ML estimates for real and hypothetical materials

[ML-HSE06] C14H18N4 [Pc]: predicted band gap = 3.88 eV
[ML-HSE06] Cu2SiS3 [R-3]: predicted band gap = 2.47 eV
[ML-HSE06] CoMnBiO6 [Pc]: predicted band gap = 1.47 eV
[ML-HSE06] In3SnNi4Sr2 [P-4m2]: predicted band gap = 0.00 eV